These notes report only estimates from a machine-learned model of what the named methods would give, not calculations or measurements. Some random noise has been added.

For reference, the ML-predicted r2SCAN interfacial segregation energy for the W_i defect sitting between the TiB film and the Si(001) surface (remark: an idealized interface) is -2.5 eV.
Based on ML-predicted HSE06, the binding energy (cost of moving the two defects far apart, all species neutral) for the nearest-neighbour configuration of the Cr interstitial and Al at a site normally held by Hf in Hf0.5Zr0.5O2 in hafnia's polar orthorhombic form, with Hf and Zr in alternate (001) planes is estimated at 5.6 eV.
For the Bi_Si substitutional defect at the interface of LaRh2 on SiGe(001) (remark: an idealized interface), the segregation energy per atom (most stable interface position minus a position inside the semiconductor) expected from ML-predicted r2SCAN is -2.0 eV.
Based on ML-predicted HSE06, the pair binding strength (energy by which the neutral pair lies below its separate neutral constituents) for the first-neighbour pair formed by substitutional Ti on the Ce site and the F interstitial in fluorite CeO2 is estimated at 2.53 eV.
In the case of a defect pair in Al2O3 (C2/m) with the Ru interstitial next to an interstitial S atom, the defect binding energy (pair and separate parts all uncharged, positive means bound) from ML-predicted HSE06 is 4.1 eV.
The entry for the Ni interstitial held at a vacancy whose nearest neighbours include two Mg in Ge records the ML-predicted HSE06 interstitial detachment energy (cost of moving the added interstitial far from the cluster, all species neutral) as 1.31 eV.
For germanium containing a single Na interstitial attached to a vacancy with one In on neighbouring lattice sites (remark: all defects neutral), ML-predicted HSE06 gives the incremental interstitial binding energy as 1.8 eV.
Checked the ML-predicted HSE06 neutral-pair binding energy for the nearest-neighbour configuration of a single Ba atom replacing In and Au occupying one In site in bixbyite In2O3 and got 0.84 eV.
When the Ag(111)-on-GeO2(101) (rutile structure) interface carrying 4.3e14 S atoms per square centimetre (remark: this method failed a lab check: a work of adhesion's change between two substrates) is treated with ML-predicted r2SCAN+rVV10, the relaxed separation work is 0.8 J/m².
We consider an extra Cr atom between lattice sites and an extra Na atom between lattice sites on neighbouring sites in zircon, ZrSiO4, for which the ML-predicted HSE06 pairing energy (isolated neutral defects minus neutral pair, positive if bound) is 0.60 eV.
Going by ML-predicted r2SCAN+rVV10, the relaxed work of adhesion for the W(110)/TiN(001) (rock salt structure) stack with B at a dose of 4.7e14 cm^-2 between the layers (remark: this method has passed no lab check, and failed one on pairs that react) should be 3.1 J/m².
The ML-predicted HSE06 pair binding energy (neutral charge states, negative if unbound) for the Ba-on-Ge substitution with interstitial Ru as its nearest neighbour in germanium is 2.4 eV.
Property: segregation energy (best interface site versus semiconductor bulk, negative values favour pile-up); system: C occupying one Si site at the boundary between SiGe(001) and a film of VPt3 (relaxed from COD 2311011) (remark: an idealized interface); ML-predicted r2SCAN value: -0.4 eV.
Within ML-predicted r2SCAN, the bulk-to-interface segregation energy for a substitutional Be atom at the CaSi/Si(110) interface (remark: an idealized interface) comes to -1.7 eV.
Note that the ML-predicted r2SCAN energy of segregation (dopant at the optimal interface site minus dopant in the semiconductor) for an interface between Sr and Ge(111) containing an extra Na atom between lattice sites (remark: an idealized interface) is -0.96 eV.
